Machine-learning estimates, not calculations

* monoclinic HfO2 in P21/c, single Zr atom replacing Hf adjacent to one Mn atom in an interstitial position: ML-predicted HSE06 (remark: shallow levels aren't counted) distance of the +1/0 level below the conduction band 2.28 eV
* diamond cubic Si in Fd-3m, Ag at a Si site paired with a Be interstitial: ML-estimated HSE06 (remark: shallow levels aren't counted) 0/-1 thermodynamic level below the CBM 0.26 eV
* 4H-SiC in P63mc, Zn on C's site next to interstitial O: surrogate HSE06 (remark: shallow levels aren't counted) distance of the -1/-2 level below the conduction band 0.75 eV
* zinc-blende SiGe in F-43m, complex of substitutional Be on the Ge sublattice and substitutional In on the Ge sublattice, an ordered alloy: ML-HSE06 (remark: shallow levels aren't counted) distance of the -2/-3 level below the conduction band 0.67 eV
* cubic Y2O3 in Ia-3, N on O's site next to interstitial Fe: ML-HSE06 (remark: shallow levels aren't counted) depth of the +2/+1 level below the CBM 3.7 eV
* HfZrO4 in Pc, Fe substituting for Zr and the Li_i defect side by side, an ordered alloy: estimated HSE06 (remark: shallow levels aren't counted) distance of the -2/-3 level below the conduction band 0.11 eV
* β-Si3N4, substitutional Zn on the Si site directly beside Se substituting for N: ML-estimated HSE06 (remark: shallow levels aren't counted) transition level below conduction band (+1/0) 5.31 eV
* α-quartz SiO2, substitutional Re on the Si site paired with the F-on-O substitution at nearest-neighbour distance: ML-HSE06 (remark: shallow levels aren't counted) charge transition level (+1/0) below the conduction band minimum 3.58 eV
* alpha-GaN, complex of Hf at a Ga site and substitutional Li on the Ga sublattice: ML-estimated HSE06 (remark: shallow levels aren't counted) depth of the +1/0 level below the CBM 3.07 eV
* monoclinic ZrO2, Nb_Zr-Ti_Zr complex: estimated HSE06 (remark: shallow levels aren't counted) CBM-referenced depth of ε(+1/0) 1.69 eV
* rock-salt MgO, As replacing an O atom paired with a missing Mg atom: ML-estimated HSE06 (remark: shallow levels aren't counted) energy of the +3/+1 transition below the conduction band bottom 5.19 eV
* ZrSiO4 in I41/amd, interstitial C beside C replacing a Zr atom: ML-HSE06 (remark: shallow levels aren't counted) depth of the +4/+2 level below the CBM 4.41 eV